Rough figures, taken from calculations and perturbed at random

[approximate HSE06] polar orthorhombic HfO2 (space group Pca21), substitutional Ti on the Hf site adjacent to Al on the Hf sublattice: ε(-2/-3) − E_V = 5.33 eV
[approximate HSE06] monoclinic ZrO2, Cl_O substitutional defect in the first coordination shell of Ge occupying one Zr site (remark: Cl_O–Ge_Zr(+5) may not be converged; the host may rearrange around Cl_O–Ge_Zr(+5)): transition level above valence band (+5/+1) = 0.8 eV